Surrogate-model predictions

Within ML-estimated r2SCAN+rVV10, tetragonal Pt2Si(100)/orthorhombic Pt3Ge2(001) is found to have an interface separation energy of 2.38 J/m².
cubic Al(110)/cubic ScF3(100) was studied in ML-estimated r2SCAN+rVV10 (remark: this method failed a lab check: work of separation), where its interface separation energy equals 0.65 J/m².
rhombohedral Ni3Se2(10-11)/rhombohedral LaCuO2(01-12) was studied in ML-estimated r2SCAN+rVV10 (remark: this method failed a lab check: work of separation), where its interface separation energy equals 0.74 J/m².
Within ML-estimated r2SCAN+rVV10, Cmcm ScGe(111) on Fm-3m La(100) is found to have an interface separation energy of 1.88 J/m².
Within ML-estimated r2SCAN+rVV10, rhombohedral InF3(10-14)/cubic CuCl(110) is found to have an interface separation energy of 0.69 J/m².
Within ML-estimated r2SCAN+rVV10, P-3m1 Zr5Te6(11-20) on R-3m RbDyS2(0001) (remark: this method failed a lab check: work of separation) is found to have an interface separation energy of 0.33 J/m².
Within ML-estimated r2SCAN+rVV10, F-43m NiMnSb(111) on Pm-3m YZn(100) is found to have an interface separation energy of 3.01 J/m².
cubic ZrO2(111)/rhombohedral Al2O3(0001) was studied in ML-estimated r2SCAN+rVV10, where its interface separation energy equals 1.15 J/m².
I4/mmm In(110) on Fm-3m SrF2(110) was studied in ML-estimated r2SCAN+rVV10 (remark: this method failed a lab check: work of separation), where its interface separation energy equals 0.35 J/m².
Within ML-estimated r2SCAN+rVV10, P-421m AgYTe2(001) on R-3c IrF3(10-14) is found to have an interface separation energy of 2.23 J/m².
Within ML-estimated r2SCAN+rVV10, Cmc21 Ca3Ti2O7(100) on P-31m CaSb2O6(10-12) is found to have an interface separation energy of 1.35 J/m².
hexagonal AuSn(0001)/cubic Ag(111) was studied in ML-estimated r2SCAN+rVV10, where its interface separation energy equals 1.95 J/m².
orthorhombic Cu2GeTe3(010)/rhombohedral Ca2AsI(10-14) was studied in ML-estimated r2SCAN+rVV10 (remark: this method failed a lab check: work of separation), where its interface separation energy equals 0.63 J/m².
Within ML-estimated r2SCAN+rVV10, tetragonal LaCuOS(102)/orthorhombic LaLuO3(100) is found to have an interface separation energy of 1.2 J/m².
Within ML-estimated r2SCAN+rVV10, hexagonal NbGe2(10-11)/hexagonal PtSb(10-10) is found to have an interface separation energy of 1.81 J/m².
P4/nmm InBi(001) on Fm-3m LaBi(100) was studied in ML-estimated r2SCAN+rVV10, where its interface separation energy equals 0.64 J/m².
tetragonal Nb3Si2(110)/tetragonal SnO2(110) was studied in ML-estimated r2SCAN+rVV10 (remark: this method failed a lab check: work of separation), where its interface separation energy equals 2.96 J/m².
cubic HoS(100)/hexagonal Nb5N6(0001) was studied in ML-estimated r2SCAN+rVV10, where its interface separation energy equals 1.64 J/m².
hexagonal Hf2S(0001)/orthorhombic SrGa2Te4(010) was studied in ML-estimated r2SCAN+rVV10 (remark: this method failed a lab check: work of separation), where its interface separation energy equals 1.67 J/m².
Within ML-estimated r2SCAN+rVV10, P42/mnm TiO2(100) on Pbcn AlTaO4(010) is found to have an interface separation energy of 1.09 J/m².
Within ML-estimated r2SCAN+rVV10, cubic Na(100)/cubic YNi2(111) is found to have an interface separation energy of 1.23 J/m².
Within ML-estimated r2SCAN+rVV10, cubic CdSe(110)/monoclinic SrBi2O4(100) is found to have an interface separation energy of 0.42 J/m².
cubic YbIn(111)/cubic YMg(100) was studied in ML-estimated r2SCAN+rVV10, where its interface separation energy equals 2.31 J/m².
Within ML-estimated r2SCAN+rVV10, orthorhombic Cu2SnTe3(101)/TiSi2(001) [Fddd] is found to have an interface separation energy of 1.6 J/m².